## La₂Pd₃Pt₂(001) surface (Cmcm)
ML-DFT (r2SCAN) results
WF: 3.71 eV

## Rh(001) on CrB-structured YSi(111)
ML-r2SCAN+rVV10 results
remark: this method failed a lab check
work of interfacial separation per unit area: 4.43 J/m2

## Ca₅Mg₅Se₆S₄ (P-1)
ML-DFT (r2SCAN) results
remark: without LO-TO splitting
top zone-centre optical mode: 334 cm-1

## MgS₁₋ₓSeₓ (x = 0.5625)/InₓAl₁₋ₓAs (x = 0.3125) heterojunction, coherently strained to (001)-oriented Zn₀.₁₈₇₅Cd₀.₈₁₂₅Se
ML-HSE06+SOC results
remark: this method failed a lab check
hole barrier from MgS₀.₄₃₇₅Se₀.₅₆₂₅ into In₀.₃₁₂₅Al₀.₆₈₇₅As: -1.73 eV

## CoAs3 (Im-3)
ML-DFT (r2SCAN) results
high-frequency dielectric constant ε∞: 22.0

## C9H10N2Ge (P-1)
ML-r2SCAN+rVV10 results
formation energy per atom: 0.01 eV per atom

## a-MoFeTaP (atomic ratio Mo:Fe:Ta:P = 41:30:6:23)
ML-DFT (r2SCAN) results
remark: a learned potential made the glass; the modulus is about 15% above a fully relaxed glass's
modulus of elasticity in tension: 172 GPa

## AlCr₄Te₄ (I4/m)
ML-r2SCAN+rVV10 results
bulk modulus: 38.7 GPa